Surrogate-model predictions

Task: estimate the ML-predicted HSE06 result for the complex formed by the vanadium interstitial and Si at the Hf position in ferroelectric orthorhombic hafnium oxide.
Answer: E_bind (isolated defects minus complex) for neutral pair from neutral constituents 1.26 eV

Q: What does ML-predicted HSE06 give for the Fe_Ga-Hf_Ga complex in wurtzite GaN?
A: The equilibrium binding energy at mid-gap is 0.09 eV.

Q: What does ML-estimated HSE06 give for Mn at a site normally held by Zr paired with a single Si atom replacing Zr at nearest-neighbour distance in m-ZrO2?
A: The defect-pair binding energy for Mn_Zr(-1) + Si_Zr(0) → Mn_Zr–Si_Zr(-1) is 0.37 eV.

Task: estimate the ML-estimated HSE06 result for a Sb atom occupying an In site beside S at an O site in bixbyite In2O3 (remark: shallow levels aren't counted).
Answer: transition level above valence band (+8/+4) 0.34 eV

Q: What does ML-HSE06 give for a complex of a F atom at an interstitial site and a Si interstitial in silicon?
A: The binding energy (positive if they attract) (Fermi level at the valence band's top) is 0.66 eV.

Task: estimate the ML-HSE06 result for interstitial Fe as a nearest neighbour of a single Cr atom replacing Ge in zinc-blende SiGe (F-43m) (an ordered alloy).
Answer: pair binding energy at total charge +1 0.45 eV

Task: estimate the ML-predicted HSE06 result for Ca on Ga's site next to Sr on Ga's site in beta-Ga2O3.
Answer: pair binding energy (Ca_Ga(-1) + Sr_Ga(-1) → Ca_Ga–Sr_Ga(-2)) -0.37 eV

Q: What does estimated HSE06 give for Mg in place of one B atom next to a vacancy on the B site in bulk hexagonal BN (remark: shallow levels aren't counted)?
A: The ε(-1/-2) above the valence band maximum is 3.75 eV.